ML-r²SCAN predicts that a neutral germanium vacancy (V_Ge) in W₂GeB₂ (Pmmn) (Ge-rich) has a defect formation energy of 0.1 eV.
an ML model of a learned potential predicts that Te-Sb-Si glass (21 at.% Sb and 6 at.% Si, balance Te) has a density of 5.7 g/cm³.
ML-r²SCAN gives amorphous W56Co22B16Si6 (remark: a learned potential made the glass) a density of 15.3 g/cm³.
ML-r2SCAN+D3 predicts that amorphous Sb17Ge9Se49S25 (remark: a learned potential made the glass) has an estimated gap without tail states of 1.5 eV.
ML-r²SCAN predicts that YZr₂Sb₃ (P3̄m1) has a shear modulus of 45 GPa.
ML-r²SCAN gives the (211) surface of Pd2HfSn (Fm-3m) a surface energy of 1.5 J/m2.
ML-r2SCAN+rVV10 gives ZrWO₅ (Pbcm) a hole mass of 2.4 m_e.
ML-r2SCAN with HSE06 band edges predicts that a fluorine dopant on an oxygen site (F_O) in potassium triniobate (Cmcm) (remark: further charges may be stable) has a transition level above valence band (+1/0) of 3.8 eV.